Within ML-r2SCAN meta-GGA, Mg14Si4Bi2P3 in P4/mmm, #123 is found to have an electron-phonon resistivity at 300 K of 54 μΩ-cm. fluorite-type NiSi2 (110) deposited on tetragonal AgInS2 (103) was studied in ML-r2SCAN+rVV10 with HSE06 band edges (remark: this method failed a lab check), where its n-SBH equals 0.21 eV. Within ML-r2SCAN+rVV10 with HSE06 band edges, rhombohedral KYS2 (10-14) on top of orthorhombic MgTe2O5 (001) is found to have a valence band offset (KYS2 relative to MgTe2O5) of -0.03 eV. TiPd6Al5 in Cmmm, #65 was studied in ML-r2SCAN meta-GGA, where its ΔEf equals -0.82 eV/atom. Within ML-r2SCAN, quasi-harmonic to first order, ErNi6Ge4 in P-6m2 is found to have an αV/3 at room temperature (r2SCAN) of 12.2 ×10⁻⁶ K⁻¹. Within ML-r2SCAN+U, C14H10N4O6Zn in P-1, #2 (at T = 300 K) is found to have a κ_lat without phonon-isotope scattering of 1.89 W/m·K. amorphous Si13Sb14Ge9S64 was studied in ML-r2SCAN+rVV10 (remark: a learned potential made the glass), where its formation energy per atom (E_form) equals -0.39 eV/atom. Within ML-r2SCAN meta-GGA, Ba6CrFe3H4O10 in P21/c, #14 (remark: without LO-TO splitting) is found to have an ω_max(Γ) of 1711 cm⁻¹. Within ML-r2SCAN+rVV10, PmP2O6Br in I4/mmm, #139 is found to have a hole mass of 2.56 m_e. Fe4RhAl5 in P4/mmm, #123 was studied in ML-r2SCAN meta-GGA, where its bare plasma frequency ωpl equals 2.83 eV. Within ML-r2SCAN+rVV10, amorphous indium-tellurium-sulfur (14 at.% In, 64 at.% Te and 22 at.% S) (remark: a learned potential made the glass) is found to have a formation energy per atom (E_form) of -0.10 eV/atom. Within ML-r2SCAN+D3, amorphous germanium-silicon-selenium-oxygen (32 at.% Ge, 16 at.% Si, 34 at.% Se and 18 at.% O) (remark: a learned potential made the glass) is found to have a formation energy per atom (ΔEf) of -0.50 eV/atom.